Estimates, from a fitted model

# ML-estimated highest phonon frequency [THz]; ML-estimated formation enthalpy [eV per atom]; ML-estimated volume per atom [Å³]
B1 N25 S2 Sb12 Zn8 is 29.8 0.08 15.5
Br1 Li5 O7 Ru1 S1 is 33.2 -2.00 11.9
Li3Mg2TaN4 is 22.6 -1.06 10.4
AsSF (Pnma) is 15.1 -1.03 20
Cd1 Sb2 Sn1 is 5.71 -0.05 34
Au0.9Ga0.1CN is 72.5 0.43 18.3
Ca2MgMoO6 is 24.1 -2.89 11.5
O7 Os1 Pr3 is 22.1 -2.95 14.0
Ca1 Cd1 Cu2 Te4 is 5.77 -0.60 27
F6Ga0.02In0.98K2Li is 16.2 -3.04 13.9
B1 Ge1 H9 N2 is 91.2 -0.17 9.5
Rb3 S4 Ta1 is 13.0 -1.44 32
Nb6BMo2 is 13.8 -0.20 16.1
Ba2 F8 Sn1 is 17.1 -3.58 15.5
Bi1 O3 Ti1 is 21.3 -2.34 12.5
Sr3Sb4O9 is 20.7 -2.23 18.0